- PtTe16S7O56 in No. 6: ML-r²SCAN+rVV10 electron effective mass 7 m_0
- RbNaTl2O2 in No. 8: ML-DFT-r2SCAN electron effective mass 0.5 m_0
- Na3LiTeO5 in No. 2: ML-DFT-r2SCAN electron effective mass 0.5 m_0
- Be2(BO3)I in C2: ML-DFT-r2SCAN electron effective mass 0.7 m_0
- MnAlPPb6Se12 in No. 32: ML-r²SCAN+rVV10 electron effective mass 1.3 m_0
- CrB2O4 in No. 15: ML-r²SCAN+U electron effective mass 4 m_0
- Zn2Al2PN5 in Cccm: ML-r²SCAN+rVV10 electron effective mass 0.4 m_0
- Na4PoO4 in No. 63: ML-DFT-r2SCAN electron effective mass 2.4 m_0
- Ba2NiN2 in No. 139: ML-DFT-r2SCAN electron effective mass 1.5 m_0
- C30H26Cu3N4O10 in P-1: ML-r²SCAN+rVV10 electron effective mass 20 m_0
- Na4MoO4 in No. 63: ML-r²SCAN+U electron effective mass 3 m_0
- SrSc6O10 in Cm: ML-DFT-r2SCAN electron effective mass 1.8 m_0
- Pr3Zn2Sb3O14 in R-3m: ML-r²SCAN+U electron effective mass 0.4 m_0
- Ba2CaSb2 in P21/c: ML-r²SCAN+rVV10 electron effective mass 1.4 m_0
- GaAlS3 in No. 150: ML-r²SCAN+rVV10 electron effective mass 0.5 m_0
- CsGd2PdF11 in P21: ML-DFT-r2SCAN electron effective mass 13 m_0